Ba4Mg10Co6Cu (space group C2/m) | ML-r²SCAN | plasma frequency ω_p: 2.0 eV
Ni7PdZn6Te (space group P4mm), (110) surface | ML-RPBE | hydrogen adsorption energy calculated with the RPBE functional: -0.4 eV
Sr₀.₅Pb₀.₅Zr₀.₇₅Sn₀.₂₅O₃/SrHfₓSn₁₋ₓO₃ (x = 0.75), (001) orientation, at the in-plane lattice constant of KTaO₃ | an ML model of a dielectric-dependent hybrid+SOC (remark: this method failed a lab check) | conduction-band edge of SrHf₀.₇₅Sn₀.₂₅O₃ above that of Sr₀.₅Pb₀.₅Zr₀.₇₅Sn₀.₂₅O₃: 1.3 eV
ScHfZnAl (space group P4mm) | ML-r²SCAN | room-temperature resistivity: 37 μΩ-cm
Pd-Cu-Ga compound Pd₂CuGa (space group No. 225) | ML-r²SCAN | K_0: 174 GPa
a-Ge₄₃Te₄₁Si₁₆ | ML-r2SCAN+rVV10 (remark: a learned potential made the glass) | formation energy per atom: 0.1 eV/atom
InₓAl₁₋ₓP (x = 0.8125)/GaSb, (001) orientation, at the in-plane lattice constant of AlAs₀.₁₂₅Sb₀.₈₇₅ | ML-HSE06+SOC (remark: this method failed a lab check) | conduction-band edge of GaSb above that of In₀.₈₁₂₅Al₀.₁₈₇₅P: 0.3 eV
Ti-V-Ga compound Ti₈VGa₂ (space group No. 71) | ML-r²SCAN | formation enthalpy: -0.2 eV/atom
ordered Li₀.₅K₀.₅O (space group No. 6), neutral oxygen vacancy (V_O), O-rich | ML-r²SCAN | formation enthalpy: 0.8 eV
LiIr4Ge6 (space group I-42m) | ML-r²SCAN | shear modulus of elasticity: 77 GPa
Y-Pd-Cu compound YPd₂Cu (space group No. 65), neutral yttrium vacancy (V_Y), Y-rich | ML-r²SCAN | formation enthalpy: 3.5 eV
Ca₄Zn₃O₇ (calcium zinc oxide) (space group No. 173) | ML-HSE06 with spin-orbit coupling where it matters, over all directions | m_e*: 0.4 mₑ
TbZn (110)/BaWO₄ (101) interface | ML-r2SCAN+rVV10 with HSE06 band edges (remark: this method failed a lab check; 4f levels left out) | Schottky barrier Φ_n: 0.7 eV
bilayer CoNiS4 | ML-r2SCAN+rVV10 (remark: this method failed a lab check) | work of separation: 0.79 J/m^2
KNbO3/LaAl0.5In0.5O3 on K0.5Na0.5TaO3(001) | an ML model of a dielectric-dependent hybrid+SOC (remark: this method failed a lab check) | conduction-band edge of LaAl₀.₅In₀.₅O₃ above that of KNbO₃: 3.3 eV
La-Al-Cr-Rh compound La₈Al₁₄Cr₃Rh (space group No. 12) | ML-r²SCAN | shear modulus of elasticity: 46 GPa
CeNaP₄O₁₂ (space group No. 14) | ML-r2SCAN+U | valence-band hole effective mass: 48 mₑ
1L-InSe contacted by TiSe₂ | ML-r2SCAN+rVV10 with HSE06 band edges (remark: this method failed a lab check) | Schottky barrier Φ_n: 1.3 eV
Mg₂NiNb₂O₈ (magnesium nickel niobium oxide) (space group No. 15), neutral oxygen vacancy (V_O), O-rich | ML-r²SCAN | formation enthalpy: 5.7 eV
Zr2Ni2Sn (space group Imma) | ML-r²SCAN | plasma frequency ω_p: 3.2 eV
Rb₃RuO₃ (rubidium ruthenium oxide) (space group No. 63), neutral oxygen vacancy (V_O), O-rich | ML-r²SCAN | formation enthalpy: 4.2 eV
Cr₆TeO₁₂ (space group No. 148), neutral tellurium vacancy (V_Te), Te-rich | ML-r²SCAN | formation enthalpy: 5.6 eV
C₁₀H₁₆MoN₆ (space group No. 2), nitrogen-site phosphorus (P_N) | ML-r2SCAN+rVV10 with HSE06 band edges (remark: further charges may be stable) | (+/0) level relative to the valence band maximum: 0.3 eV
MnH₉RhC₁₁O₇ (space group No. 14) | ML-HSE | ε_inf: 3.0
Ca2Si (space group Pnma), Mg on Si's site, in the growth that favours it most | ML-r2SCAN with HSE06 band edges (remark: further charges may be stable) | defect formation energy E^f for a mid-gap Fermi level: 1.3 eV
HfSiO4 (space group I41/a), interstitial H | an ML model of the study of a defect (r2SCAN, against HSE06's band edges) (remark: further charges may be stable) | defect formation energy at mid-gap under the most favorable growth conditions: 1.8 eV
YCrTe₃ (yttrium chromium telluride) (space group No. 148) | ML-r²SCAN | shear modulus of elasticity: 24 GPa
Cs₂KHoF₆ (cesium potassium holmium fluoride) (space group No. 14), neutral cesium vacancy (V_Cs), Cs-rich | ML-r²SCAN | formation enthalpy: 7.5 eV
amorphous B54Sn27Y11Zr8 oxide | ML-r2SCAN with HSE06's shift (remark: a learned potential made the glass; this method failed a lab check) | predicted optical gap E_opt from Tauc extrapolation: 4.6 eV
VIr/GaAs (100) metal-semiconductor junction | ML-r2SCAN with HSE06 band edges (remark: this method failed a lab check) | Schottky barrier Φ_n: 0.6 eV
VFe₂ZnB₄ (vanadium iron zinc boride) (space group No. 47), (1 1 2)-oriented surface | ML-r²SCAN | surface energy: 2.1 J/m^2
AuAsS (space group No. 29), sulfur-site tellurium (Te_S) | ML-HSE (remark: further charges may be stable) | (+/0) level relative to the valence band maximum: 0.0 eV